{"compound": "Cu2In2GeS6", "space_group": "#9", "method": "ML-DFT-r2SCAN", "vibrational contribution to the free energy at 600 K [meV per atom]": -149}
{"compound": "Hf2Th6SnC9", "space_group": "P21/c", "method": "ML-DFT-r2SCAN", "vibrational contribution to the free energy at 600 K [meV per atom]": -102}
{"compound": "ordered MgSiAs1.5P0.5", "space_group": "#5", "method": "ML-DFT-r2SCAN", "vibrational contribution to the free energy at 600 K [meV per atom]": -106}
{"compound": "Sr2TiNbSnGeO10", "space_group": "#15", "method": "ML-DFT-r2SCAN", "vibrational contribution to the free energy at 600 K [meV per atom]": -55}
{"compound": "Ca3In2N4", "space_group": "P-4m2", "method": "ML-DFT-r2SCAN", "vibrational contribution to the free energy at 600 K [meV per atom]": -79}
{"compound": "MnGa2Se2O2", "space_group": "#5", "method": "ML-r2SCAN+rVV10", "vibrational contribution to the free energy at 600 K [meV per atom]": -116}
{"compound": "ordered Cd0.5Zn0.5S", "space_group": "#115", "method": "ML-DFT-r2SCAN", "vibrational contribution to the free energy at 600 K [meV per atom]": -149}
{"compound": "CoRhNbO6", "space_group": "#102", "method": "ML-r2SCAN+U", "vibrational contribution to the free energy at 600 K [meV per atom]": -21}
{"compound": "SrLaAgO3", "space_group": "#11", "method": "ML-DFT-r2SCAN", "vibrational contribution to the free energy at 600 K [meV per atom]": -127}
{"compound": "Na2PbMgO4", "space_group": "#10", "method": "ML-DFT-r2SCAN", "vibrational contribution to the free energy at 600 K [meV per atom]": -65}
{"compound": "SnCa3Te4", "space_group": "#65", "method": "ML-r2SCAN+rVV10", "vibrational contribution to the free energy at 600 K [meV per atom]": -219}
{"compound": "SrF3", "space_group": "#59", "method": "ML-DFT-r2SCAN", "vibrational contribution to the free energy at 600 K [meV per atom]": -126}
{"compound": "NiCO3", "space_group": "R-3c", "method": "ML-r2SCAN+U", "vibrational contribution to the free energy at 600 K [meV per atom]": 27}
{"compound": "K2MnF6", "space_group": "P63mc", "method": "ML-r2SCAN+U", "vibrational contribution to the free energy at 600 K [meV per atom]": -105}
{"compound": "Ca7Cu8NiO16", "space_group": "Pmm2", "method": "ML-r2SCAN+U", "vibrational contribution to the free energy at 600 K [meV per atom]": -69}
{"compound": "Na2LiV3Br6F6", "space_group": "Pnma", "method": "ML-r2SCAN+U", "vibrational contribution to the free energy at 600 K [meV per atom]": -143}
{"compound": "Mg2BaWN4", "space_group": "#121", "method": "ML-DFT-r2SCAN", "vibrational contribution to the free energy at 600 K [meV per atom]": -49}
{"compound": "CaCoO2", "space_group": "P3m1", "method": "ML-DFT-r2SCAN", "vibrational contribution to the free energy at 600 K [meV per atom]": -69}
{"compound": "Mg3SrO4", "space_group": "#65", "method": "ML-DFT-r2SCAN", "vibrational contribution to the free energy at 600 K [meV per atom]": -48}
{"compound": "Ac2NI2Cl", "space_group": "#72", "method": "ML-r2SCAN+rVV10", "vibrational contribution to the free energy at 600 K [meV per atom]": -198}
{"compound": "Ga9IrRh", "space_group": "#83", "method": "ML-DFT-r2SCAN", "vibrational contribution to the free energy at 600 K [meV per atom]": -185}
{"compound": "Sr2BeSi2O7", "space_group": "#113", "method": "ML-DFT-r2SCAN", "vibrational contribution to the free energy at 600 K [meV per atom]": -11}
{"compound": "ordered RaTe0.5Se0.5", "space_group": "#54", "method": "ML-DFT-r2SCAN", "vibrational contribution to the free energy at 600 K [meV per atom]": -274}
{"compound": "Ba3Ga2N4", "space_group": "#15", "method": "ML-DFT-r2SCAN", "vibrational contribution to the free energy at 600 K [meV per atom]": -117}
{"compound": "GdCoO3", "space_group": "#62", "method": "ML-r2SCAN+U", "vibrational contribution to the free energy at 600 K [meV per atom]": -40}
{"compound": "Mn3B7O13F", "space_group": "R3c", "method": "ML-DFT-r2SCAN", "vibrational contribution to the free energy at 600 K [meV per atom]": 44}
{"compound": "Zr6FeMg2", "space_group": "#189", "method": "ML-DFT-r2SCAN", "vibrational contribution to the free energy at 600 K [meV per atom]": -168}
{"compound": "Mg3Se4", "space_group": "#220", "method": "ML-r2SCAN+rVV10", "vibrational contribution to the free energy at 600 K [meV per atom]": -164}
{"compound": "AgCdF3", "space_group": "P212121", "method": "ML-DFT-r2SCAN", "vibrational contribution to the free energy at 600 K [meV per atom]": -158}
{"compound": "Ag2ZnMnO4", "space_group": "#121", "method": "ML-DFT-r2SCAN", "vibrational contribution to the free energy at 600 K [meV per atom]": -106}
{"compound": "Ba2HfSn3Au11", "space_group": "#25", "method": "ML-DFT-r2SCAN", "vibrational contribution to the free energy at 600 K [meV per atom]": -269}
{"compound": "InAs3S6", "space_group": "#11", "method": "ML-r2SCAN+rVV10", "vibrational contribution to the free energy at 600 K [meV per atom]": -146}